# Predictions of a model fitted to DFT for materials that may not exist (not first-principles results)

| crystal | space group | functional | remark | estimated E_g [eV] |
|---|---|---|---|---|
| Mg5HgO6 | C2/m | ML-HSE | - | 3.02 |
| La8Sb2IClO8 | Cmmm | an ML model of an optimally tuned hybrid with spin-orbit coupling | - | 1.79 |
| Ca2Hg3CdO6 | P2_1/c | ML-DD-RSH-CAM | - | 4.08 |
| NaLiCaI4 | P4122 | ML-HSE | - | 4.92 |
| C2H6K3O8P | P-1 | ML-DD-RSH-CAM with spin-orbit coupling | - | 9.87 |
| Ba13NbGe7Se7 | R3 | ML-HSE | - | 0.76 |
| NaYIn4S8 | R3m | ML-HSE | - | 1.47 |
| Pr7SnSi5O20(AsO4) | P1 | ML-HSE | 4f levels left out | 4.80 |
| W3Mo4Mn | Im-3m | ML-HSE | - | 0.00 |
| AlTaO4 | P3121 | ML-HSE | - | 6.77 |
| RbNaMnH6O6 | P-3 | ML-HSE | - | 4.56 |
| SrNb2O4 | Pbcm | ML-GW (G₀W₀@r2SCAN) | - | 1.91 |
| Hf2CrTeS5 | P-1 | ML-HSE | - | 0.00 |
| MgNp2O6 | P4_2/mnm | ML-HSE | - | 2.81 |
| Rb2InSe5 | I4/mcm | ML-DD-RSH-CAM with spin-orbit coupling | - | 2.49 |
| H26C30SBrN3 | Cc | ML-HSE | - | 3.04 |
| Ca7ZnSi8Ge8O40 | Pcca | ML-HSE | - | 5.51 |
| TlLaW2O8 | C2/m | ML-DD-r2SCANH | - | 5.21 |
| GaBiO3 | Fd-3m | ML-HSE | - | 3.77 |
| Sr4AuAsS2 | I-42d | ML-HSE | - | 1.90 |
| Mg6Au2Al | Immm | ML-HSE | - | 0.00 |
| lithium sodium sulfate | P31c | ML-HSE | - | 7.37 |
| La2HgMo3S13 | P-1 | ML-HSE | - | 1.98 |
| CaVZnMoO6 | Fmm2 | ML-HSE | - | 1.48 |
| Cu3Si6AsSe7 | P4/m | ML-HSE | - | 1.91 |
| Rh2Ge | Pnma | ML-HSE | - | 0.00 |
| LuF3 | Pm-3m | ML-HSE | - | 8.93 |
| HgBeSiO4 | I-4 | ML-GW (G₀W₀@r2SCAN) | - | 4.20 |
| ScZrF7 | Imm2 | ML-HSE | - | 7.95 |
| Sr3Cu2O4 | C2/m | ML-HSE | - | 3.28 |
| KBe4AsP2 | P1 | ML-HSE | - | 1.51 |
| Sr3Bi2F | Cmcm | ML-HSE | - | 0.00 |